Estimates, from a fitted model

Typical value at room temperature, ML-estimated lattice constant a of TbInNi (P6/mmm, hexagonal): 7.62 angstroms
Here, V3In2N3F12 (Ia-3d) has an ML-estimated unit-cell parameter a of 12.12 ångströms.
Tm2FeAl4As2 [I4/mmm, tetragonal] — ML-estimated lattice constant a: 0.3844 nm
Likewise, NdNi2B2N [I4/mmm] possesses an ML-estimated lattice constant a of 3.677 Å.
The ML-estimated lattice constant a of F-43m Sm4CdAu is 11.98 Å (room temperature).